Estimates, from a fitted model

For each compound: ML-estimated thermal conductivity λ [W/(m K)]; ML-estimated bulk modulus B [gigapascals]; ML-estimated Debye temperature [K]; ML-estimated Vickers hardness H_V [GPa]; ML-estimated volume per atom [Å³]
Al2Ga3GeP3O17, 3.09 79 499 8 12.46
AlHgO2 (R-3m, #166), 12.0 135 338 6.9 12.43
Bi2Te2.2S0.8, 0.93 37.9 169 1.0 31.8
half-Heusler LiCdSb, 3.28 41.9 242 2.1 24.3
Ba3Zr2O7, 2.33 130 456 7.1 16.07
Na3Pb8O6, 5.7 33.7 160 1.7 21.4
Rh0.98Ir0.02, 151 273 489 1.0 13.78
EuSe3, 2.49 38.7 191 1.7 25.4